Machine-learning estimates, not calculations

compound	system	functional	binding energy evaluated at mid-gap [eV]
monoclinic HfO2	substitutional K on the Hf site in the first coordination shell of a single Co interstitial	ML-predicted HSE06	1.91